According to ML-r²SCAN with HSE06's shift, a-Y<sub>0.73</sub>Si<sub>0.22</sub>Mg<sub>0.05</sub>O<sub>x</sub> (remark: a learned potential made the glass; this method failed a lab check) has an estimated band gap energy by the Tauc method of 5.66 eV.
According to ML-r²SCAN with HSE06's shift, non-crystalline Ca0.23As0.05Se0.72 (remark: a learned potential made the glass; this method failed a lab check) has an estimated band gap energy by the Tauc method of 1.83 eV.